Surrogate-model predictions

| Formula | Method | Remark | Work of separation [J/m²] |
|---|---|---|---|
| tetragonal TiAl (101) covered by δ-Ni2Si (101) | ML-r²SCAN+rVV10 | - | 3.91 |
| F-43m ZnTe(111)A on R-3m Bi2Se3(0001) | ML-r²SCAN+rVV10 | - | 0.34 |
| rock-salt TmN (100) covered by cubic GaSb (100) | ML-r²SCAN+rVV10 | - | 0.84 |
| rhombohedral Sr3P2O8 (0001) covered by monoclinic NbTe2 (20-1) | ML-r²SCAN+rVV10 | this method failed a lab check: work of separation | 0.34 |
| Pm-3m LaZn(110) on Fd-3m YIr2(111) | ML-r²SCAN+rVV10 | - | 3.04 |
| P63/mmc MnTe(0001) on Fm-3m Be2C(111) | ML-r²SCAN+rVV10 | - | 0.37 |
| CrB-type TaB (010) covered by β-MoTe2 (001) | ML-r²SCAN+rVV10 | - | 2.23 |
| delafossite PtCoO2 (0001) covered by orthorhombic Fe3C (010) | ML-r²SCAN+rVV10 | - | 6.18 |
| cubic HfN (100) covered by rock-salt InTe (100) | ML-r²SCAN+rVV10 | - | 1.69 |
| perovskite GdScO3 (110) covered by perovskite YScO3 (110) | ML-r²SCAN+rVV10 | - | 3.97 |
| cubic Mg3NF3 (100) covered by cation-ordered rock-salt Li3NbO4 (100) | ML-r²SCAN+rVV10 | - | 1.82 |
| cubic BP (110) covered by hexagonal WN (10-10) | ML-r²SCAN+rVV10 | this method failed a lab check: work of separation | 0.79 |